Compound & Symmetry & Functional & Wavenumber of the most intense infrared band [cm⁻¹] \\
\hline
SrNi(MoO4)2 & R-3 & ML-r2SCAN+U and HSE06 & 818 \\
Ga2Li2Se3Te & C2, no. 5 & ML-r²SCAN & 312 \\
K2Sr2C3O9 & C2, no. 5 & ML-r²SCAN & 1494 \\
TaNb3Ag4Se4O8 & R3 & ML-r²SCAN & 495 \\
V2TiO6 & I4/mmm, no. 139 & ML-r2SCAN+U and HSE06 & 291 \\
rubidium tetraperoxotantalate & I-42m, no. 121 & ML-r²SCAN & 432 \\
KBaMg2B2O6F & P-31c, no. 163 & ML-r²SCAN & 1296 \\
AgCu2P6 & P21/c, no. 14 & ML-r²SCAN & 360 \\
Pt2YCa7O12 & C2, no. 5 & ML-r2SCAN and HSE06 & 437 \\
Ge3H3KMnO6 & P213, no. 198 & ML-r2SCAN+U+rVV10 and HSE06 & 1385 \\
PtRa3Se2 & Immm, no. 71 & ML-r2SCAN+rVV10 and r2SCAN & 96 \\
TiCa2O4 & Fd-3m, no. 227 & ML-r²SCAN & 519 \\